Estimates from a network trained on simulations for known or invented materials:

compound  space group  theory  hole effective mass [m₀]
MoLi2Cl2O11  C2/m  ML-DFT-r2SCAN  10.5